Within an ML model of the study of adsorption in HSE06+D4 (starting from r²SCAN's structures), Ca5Mg3(411) (I4/mcm, #140) is found to have a HSE06+D4 adsorption energy of hydrogen of -0.88 eV. Within ML-r²SCAN, quasi-harmonic to first order, Y9Mn3Zn36Co8 (Pmm2, #25) is found to have a direction-averaged linear expansion coefficient α_L(300 K) computed with the r2SCAN functional of 15.4 ppm/K.